Machine-learning estimates, not calculations

When I4/m Hf5Te4(110) on P4/nmm Ta2Se(001) is calculated with ML-estimated r²SCAN+rVV10, the W_sep is 0.57 J m-2. When tetragonal IrO₂(100) deposited on cubic C(110) is calculated with ML-estimated r²SCAN+rVV10 (remark: this method failed a lab check: work of separation), the W_sep is 3.99 J m-2. We ran ML-estimated r²SCAN+rVV10 on hexagonal YbSi₂(101̄1) deposited on monoclinic TaON(100) (remark: this method failed a lab check: work of separation) and found that its W_sep is 1.32 J m-2. We ran ML-estimated r²SCAN+rVV10 on monoclinic NbSb₂(201̄) deposited on cubic TmTl(110) and found that its W_sep is 1.81 J m-2. When cubic TbAs(100) deposited on cubic PtAs₂(100) is calculated with ML-estimated r²SCAN+rVV10 (remark: this method failed a lab check: work of separation), the W_sep is 1.39 J m-2. We ran ML-estimated r²SCAN+rVV10 on W(110) [Im3̄m] deposited on orthorhombic TiB(101) and found that its W_sep is 4.9 J m-2. When orthorhombic TiSi(110) deposited on cubic SrMg(110) is calculated with ML-estimated r²SCAN+rVV10, the W_sep is 1.76 J m-2. When hexagonal Zr(101̄1) deposited on trigonal Si₃N₄(101̄0) is calculated with ML-estimated r²SCAN+rVV10 (remark: this method failed a lab check: work of separation), the W_sep is 3.83 J m-2. When hexagonal SrPd₅(101̄0) deposited on cubic HfN(100) is calculated with ML-estimated r²SCAN+rVV10, the W_sep is 3.44 J m-2. When the Ru(0001)/TiAl-ended antiperovskite-structured Ti₃AlC(111) interface is calculated with ML-estimated r²SCAN+rVV10 (remark: this method has passed no lab check, and failed one on pairs that react), the W_sep is 5.37 J m-2. We ran ML-estimated r²SCAN+rVV10 on tetragonal Ca₄Bi₂O(001) deposited on rhombohedral NaTlO₂(101̄4) and found that its W_sep is 1.07 J m-2. We ran ML-estimated r²SCAN+rVV10 on hexagonal YCo₅(101̄0) deposited on cubic ZnAl₂S₄(100) (remark: this method failed a lab check: work of separation) and found that its W_sep is 1.89 J m-2. We ran ML-estimated r²SCAN+rVV10 on rhombohedral Ni₃S₂(101̄1) deposited on cubic CoGa(110) and found that its W_sep is 1.91 J m-2. When rhombohedral Ba₂PCl(0001) deposited on trigonal Hf₂N₂S(0001) is calculated with ML-estimated r²SCAN+rVV10, the W_sep is 0.4 J m-2. When the Hf(0001)/SiC(101̄0) (4H type) interface is calculated with ML-estimated r²SCAN+rVV10 (remark: this method failed its lab check), the W_sep is 4.21 J m-2. When cubic Mg₂Sn(110) deposited on tetragonal InGaAs₂(100) [zincblende (110)] is calculated with ML-estimated r²SCAN+rVV10, the W_sep is 0.87 J m-2. We ran ML-estimated r²SCAN+rVV10 on orthorhombic Rb₂Se₃(110) deposited on cubic CaF₂(111) and found that its W_sep is 0.3 J m-2. When tetragonal ZrS(001) deposited on hexagonal BaAg₅(101̄0) is calculated with ML-estimated r²SCAN+rVV10, the W_sep is 0.9 J m-2. We ran ML-estimated r²SCAN+rVV10 on the Cu₃Au(111)/lithium niobate-structured LiTaO₃(101̄0) interface (remark: this method failed a lab check: a work of adhesion's change between two substrates) and found that its W_sep is 0.85 J m-2. When hexagonal Re(0001) deposited on hexagonal Co(101̄0) is calculated with ML-estimated r²SCAN+rVV10, the W_sep is 4.72 J m-2. We ran ML-estimated r²SCAN+rVV10 on tetragonal RuO₂(110) deposited on rhombohedral Bi₂Te₂Se(0001) (remark: this method failed a lab check: work of separation) and found that its W_sep is 0.48 J m-2. When tetragonal CoPt(001) deposited on trigonal BaMg₂As₂(0001) is calculated with ML-estimated r²SCAN+rVV10 (remark: this method failed a lab check: work of separation), the W_sep is 2.27 J m-2. We ran ML-estimated r²SCAN+rVV10 on R-3m Sb(0001) on P63/mmc BaAgSb(0001) (remark: this method failed a lab check: work of separation) and found that its W_sep is 0.4 J m-2. We ran ML-estimated r²SCAN+rVV10 on cubic Ni(111) deposited on cubic YNi₂(111) and found that its W_sep is 3.68 J m-2. When hexagonal Tc(101̄1) deposited on orthorhombic Cr₃C(011) is calculated with ML-estimated r²SCAN+rVV10, the W_sep is 5.59 J m-2. When cubic RhSi(111) deposited on orthorhombic HfSi(001) is calculated with ML-estimated r²SCAN+rVV10, the W_sep is 4.1 J m-2. When I-42m Cu2HgSiTe4(001) on Pnma LaYO3(100) is calculated with ML-estimated r²SCAN+rVV10, the W_sep is 0.79 J m-2. When Pbcn Mo2C(101) on P3121 BiPO4(0001) is calculated with ML-estimated r²SCAN+rVV10 (remark: this method failed a lab check: work of separation), the W_sep is 2.06 J m-2. When hexagonal C(0001) deposited on monoclinic TaSb₂(001) is calculated with ML-estimated r²SCAN+rVV10, the W_sep is 0.69 J m-2. When trigonal BaMg₂Bi₂(101̄1) deposited on trigonal CaZn₂P₂(101̄1) is calculated with ML-estimated r²SCAN+rVV10, the W_sep is 0.7 J m-2. We ran ML-estimated r²SCAN+rVV10 on cubic LaNi₂(100) deposited on tetragonal AlGaAs₂(001) [zincblende (100)] (remark: this method failed a lab check: work of separation) and found that its W_sep is 2.42 J m-2. We ran ML-estimated r²SCAN+rVV10 on hexagonal Ti₂GaN(0001) deposited on monoclinic NbAs₂(101̄) and found that its W_sep is 3.42 J m-2.